a-Sc0.94La0.06O0.78N0.48 by ML-r2SCAN+rVV10 (remark: a learned potential made the glass) → formation energy -2.97 eV/atom
TlNi2S3 (space group P-3m1, no. 164) by ML-r2SCAN → hole mass 0.81 m_e
SrAlIO6 (space group P312, no. 149) by ML-r2SCAN → predicted band gap 3.68 eV
Tl4CeS4 (space group C2/m, no. 12) by ML-r2SCAN+rVV10 → hole mass 1.10 m_e
ZnHfTeO6 (space group P312, no. 149), Te self-interstitial by ML-HSE06 (remark: further charges may be stable) → transition level above valence band (0/-1) 3.58 eV
K2LiInH6 (space group R-3m, no. 166), K self-interstitial by ML-r2SCAN with HSE06 band edges (remark: further charges may be stable) → transition level above valence band (+1/0) 3.05 eV
Zr2NiBi3 (112) surface (space group P-4m2, no. 115) by ML-r2SCAN+rVV10 → work function 4.25 eV
VTaC2 (0001) surface (space group R-3m, no. 166) by ML-r2SCAN → work function 3.37 eV
Mn2Fe2Ge2S13 (100) surface (space group P21, no. 4), from the bulk band edges by ML-r2SCAN+rVV10 → ionization energy 5.76 eV
manganese (Mn) (space group P4132, no. 213), antimony dissolved at low concentration by ML-r2SCAN → heat of solution from its element -0.15 eV
Ga(010) on ZnTiO3(10−14) (ilmenite structure) by ML-r2SCAN+rVV10 (remark: this method failed a lab check) → work of separation 0.88 J/m²
YAgGe2S6 (space group C2/c, no. 15) by ML-r2SCAN+rVV10 → hole mass 1.46 m_e
Sc14Fe7Cu7Pt3Au7 (space group P2/c) by ML-r2SCAN → plasma frequency 2.31 eV
Cu2InAlS4 (100) surface (space group I-42m, no. 121), from the bulk band edges by ML-HSE06 → ionization energy 5.94 eV
C16H12O11U (space group P-1), (101) surface, from the bulk band edges by ML-r2SCAN+rVV10 → ionization energy 7.00 eV
K2CoRh2S12 (space group Pmc21, no. 26) by ML-r2SCAN+rVV10 (remark: without LO-TO splitting) → highest zone-center phonon frequency 501 cm-1
HfTiGe4 (311) surface (space group F222, no. 22) by ML-r2SCAN → surface energy 1.39 J/m2
RaCo2O6 (space group Cmmm, no. 65) by ML-r2SCAN, quasi-harmonic to first order → mean linear thermal expansion at 300 K by r2SCAN 8.5 10⁻⁶/K
Sr3MnN4 (space group Pmn21, no. 31) by ML-r2SCAN → plasma frequency 0.58 eV
lanthanum scandate/SrxPb1−xTiO3 (x = 0.5) (substrate: SrTiO3(001)) by an ML model of a dielectric-dependent hybrid with spin–orbit coupling (remark: this method failed a lab check) → hole barrier from the first layer into the second -1.00 eV
platinum(110) [Fm-3m] on strontium fluoride (110) [Fm-3m] by ML-r2SCAN+rVV10 with HSE06 band edges (remark: this method failed a lab check) → electron barrier 3.87 eV
a-(WO3)0.889(Al2O3)0.111 by ML-r2SCAN with HSE06's shift (remark: a learned potential made the glass; this method failed a lab check) → predicted Tauc gap 4.13 eV
Ca6PtCl10 (space group P-1, no. 2) by ML-r2SCAN+rVV10 → shear modulus 13.6 GPa
amorphous Hf59Si21La20 oxynitride with 59% N by ML-r2SCAN+rVV10 (remark: a learned potential made the glass) → formation energy -2.38 eV/atom